ML-r2SCAN predicts that Ti14AuTe2 (R-3) has an interband part of Im ε(ω) at a photon energy of 2 eV of 24.
ML-r2SCAN predicts that Sc11BiPd12 (P-3m1) has an interband part of Im ε(ω) at a photon energy of 2 eV of 7.
ML-r2SCAN predicts that Sr3B4Ir4 (Immm, No. 71) has an interband part of Im ε(ω) at a photon energy of 2 eV of 12.
ML-r2SCAN predicts that Zr2TaNb28V (P2/m, No. 10) has an interband part of Im ε(ω) at a photon energy of 2 eV of 17.
ML-r2SCAN predicts that Sr2RhPdN (P4/mmm, No. 123) has an interband part of Im ε(ω) at a photon energy of 2 eV of 12.
ML-r2SCAN predicts that LaZr3P2Pd2Au (Cm, No. 8) has an interband part of Im ε(ω) at a photon energy of 2 eV of 16.
ML-r2SCAN gives PtSe (P63/mmc, No. 194) an interband part of Im ε(ω) at a photon energy of 2 eV of 15.
ML-r2SCAN predicts that Sr2AgTiO6 (I4/m, No. 87) has an interband part of Im ε(ω) at a photon energy of 2 eV of 4.6.
ML-r2SCAN predicts that MgTiCu2 (Fm-3m) has an interband part of Im ε(ω) at a photon energy of 2 eV of 12.
ML-r2SCAN gives Sr4Ca2Cu3B6Rh15 (Amm2, No. 38) an interband part of Im ε(ω) at a photon energy of 2 eV of 15.
ML-r2SCAN gives Ti8CuSb2 (C2/m, No. 12) an interband part of Im ε(ω) at a photon energy of 2 eV of 21.
ML-r2SCAN predicts that LaAs6Si3Sb (P-6m2, No. 187) has an interband part of Im ε(ω) at a photon energy of 2 eV of 13.